TlCl₃ (space group #167) by ML-r2SCAN+rVV10 → predicted energy band gap 1.56 eV
a-Li₀.₂₉As₀.₀₉Te₀.₆₂ by ML-r2SCAN+rVV10 (remark: a learned potential made the glass) → density (d) 5.11 g/cm3